Estimated by a model fitted to DFT

compound & space group & case & method & remark & result \\
\hline
zinc-blende ZnTe & - & nearest-neighbor pair of substitutional Sn on the Zn sublattice and P replacing a Zn atom & ML-predicted HSE06 & shallow levels aren't counted & +3/+1 charge-state transition energy above the VBM 0.57 eV \\
HfO2 & Pca21 & vacancy-mediated Mn diffusion, polar orthorhombic, on Hf's site, paired with a vacancy of Hf, charge -4 & surrogate r2SCAN & - & migration barrier 2.68 eV \\
diamond-cubic Ge & Fd-3m & germanium atom at an interstitial site beside arsenic in place of one germanium atom & ML-estimated HSE06 & - & fixed-charge binding energy for As_Ge(+1) + Ge_i(0) → As_Ge–Ge_i(+1) 0.39 eV \\
TiC & Fm-3m & Ni_Ti-V_Ti pair, rock-salt & surrogate r2SCAN & - & kinetic barrier to long-range diffusion 4.67 eV \\
bulk 2H-MoS2 & - & Se_S-Zr_Mo pair & ML-predicted HSE06 & - & binding energy for Se_S(0) + Zr_Mo(-2) → Se_S–Zr_Mo(-2) -0.06 eV \\
zinc-blende ZnSe & - & one P atom in place of a host Se atom paired with a single Se vacancy at nearest-neighbour distance & ML-estimated HSE06 & - & energy gain upon P_Se(-1) + v_Se(0) → P_Se–v_Se(-1) 0.23 eV \\
hexagonal BN & - & Ga_B-Si_B complex & ML-predicted HSE06 & shallow levels aren't counted & transition level above valence band (0/-1) 3.62 eV \\
α-quartz SiO2 & P3221 & interstitial Li directly beside a single Be atom replacing Si & ML-predicted HSE06 & - & neutral-state association energy 7.25 eV \\
diamond cubic Si & - & Cd on Si's site next to interstitial Mn & estimated HSE06 & - & binding energy associated with Cd_Si(0) + Mn_i(+1) → Cd_Si–Mn_i(+1) 1.68 eV \\
θ-Al2O3 & - & P_Al substitutional defect immediately neighbouring a single Ca atom replacing Al & ML-predicted HSE06 & - & fixed-charge binding energy for Ca_Al(-1) + P_Al(-2) → Ca_Al–P_Al(-3) -0.39 eV \\
rock-salt MgO & - & nearest-neighbor pair of an extra, interstitial H atom and a F_i interstitial & surrogate HSE06 & shallow levels aren't counted & +1/0 level relative to the VBM 0.47 eV \\
alpha-quartz GeO2 & P3121 & Si on the Ge sublattice as a nearest neighbour of the Li interstitial & surrogate HSE06 & shallow levels aren't counted & energy of the +1/-1 transition above the valence band top 4.84 eV \\
cubic GaAs & - & As_Ga-W_Ga complex & ML-estimated HSE06 & - & binding energy for all-neutral constituents 0.39 eV \\
cubic diamond (C) & - & Si on C's site next to interstitial C & ML-estimated HSE06 & - & binding energy with the Fermi level at mid-gap 1.21 eV \\
4H-SiC & P63mc & Li interstitial immediately neighbouring substitutional N on the C site & ML-estimated HSE06 & - & energy gain upon N_C(+1) + Li_i(+1) → N_C–Li_i(+2) -0.47 eV \\
zircon, ZrSiO4 & - & In_Zr-P_Si pair & ML-estimated HSE06 & - & association energy for In_Zr(-1) + P_Si(-1) → In_Zr–P_Si(-2) -0.04 eV \\
beta-Si3N4 & P63/m & complex of Al replacing a Si atom and a Fe atom at an interstitial site & surrogate HSE06 & - & binding energy of the pair in charge state -1 0.18 eV \\
rhombohedral LaAlO3 & - & Si_La-Ti_Al complex & estimated HSE06 & - & complex binding energy for total charge +3 0.05 eV \\
wurtzite AlN & P63mc & complex of substitutional La on the Al sublattice and Zn in place of one Al atom & ML-HSE06 & shallow levels aren't counted & transition level above valence band (0/-1) 1.31 eV \\
HfZrO4 & Pc & complex of Si in place of one O atom and Zn in place of one Hf atom, an ordered alloy & estimated HSE06 & - & binding energy of the pair in charge state +4 4.29 eV \\
CdTe & F-43m & Zr migration by the interstitial mechanism, zinc-blende, charge 0 & ML-estimated r2SCAN & - & diffusion barrier 1.06 eV \\
tetragonal SrTiO3 & - & first-neighbour pair formed by one Re atom in place of a host Sr atom and Na substituting for Sr & ML-predicted HSE06 & shallow levels aren't counted & CBM-referenced depth of ε(0/-1) 0.32 eV \\
NiSi2 & Fm-3m & Ag on Ni moving with a neighbouring V_Ni, fluorite-type & ML-estimated r2SCAN & - & hopping barrier for long-range diffusion 3.12 eV \\
β-Ga2O3 & C2/m & Ba at a site normally held by Ga paired with C occupying one Ga site at nearest-neighbour distance & surrogate HSE06 & - & neutral complex dissociation energy 4.33 eV \\